{"compound": "Y2Sc6Zr", "space_group": "P-62m", "method": "ML-r²SCAN", "lowest Drude plasma frequency [eV]": 1.36}
{"compound": "Ti2RuCoSb2", "space_group": "P-4m2", "method": "ML-r²SCAN", "lowest Drude plasma frequency [eV]": 1.97}
{"compound": "Co2Ni3Rh", "space_group": "C2/m", "method": "ML-r²SCAN", "lowest Drude plasma frequency [eV]": 5.10}
{"compound": "Ge7Au3Zn", "space_group": "P3m1", "method": "ML-r²SCAN", "lowest Drude plasma frequency [eV]": 3.11}
{"compound": "Ti3Fe5As4", "space_group": "Pm, no. 6", "method": "ML-r²SCAN", "lowest Drude plasma frequency [eV]": 0.93}
{"compound": "BaSrPtNi", "space_group": "R3m, no. 160", "method": "ML-r²SCAN+rVV10", "lowest Drude plasma frequency [eV]": 1.79}
{"compound": "SrTi8F16", "space_group": "P4bm, no. 100", "method": "ML-r²SCAN+rVV10", "lowest Drude plasma frequency [eV]": 0.04}
{"compound": "Hf4AuPN2", "space_group": "P-6m2, no. 187", "method": "ML-r²SCAN", "lowest Drude plasma frequency [eV]": 2.07}
{"compound": "ZrRh2Si2", "space_group": "P4/nmm", "method": "ML-r²SCAN", "lowest Drude plasma frequency [eV]": 3.00}
{"compound": "La5CoIn2", "space_group": "Pbam, no. 55", "method": "ML-r²SCAN", "lowest Drude plasma frequency [eV]": 1.63}
{"compound": "Nb2Fe5WSi2", "space_group": "P4/mbm", "method": "ML-r²SCAN", "lowest Drude plasma frequency [eV]": 1.71}
{"compound": "Y5ScFe6", "space_group": "Cmmm, no. 65", "method": "ML-r²SCAN", "lowest Drude plasma frequency [eV]": 2.87}
{"compound": "SrMg2Rh2B", "space_group": "P4/mmm, no. 123", "method": "ML-r²SCAN", "lowest Drude plasma frequency [eV]": 3.72}
{"compound": "CoNi2AuC", "space_group": "P-31m, no. 162", "method": "ML-r²SCAN", "lowest Drude plasma frequency [eV]": 2.68}
{"compound": "Ti2Pd3Sn", "space_group": "P-3m1, no. 164", "method": "ML-r²SCAN", "lowest Drude plasma frequency [eV]": 1.96}
{"compound": "MgAg2Ga", "space_group": "P4/mmm, no. 123", "method": "ML-r²SCAN", "lowest Drude plasma frequency [eV]": 7.70}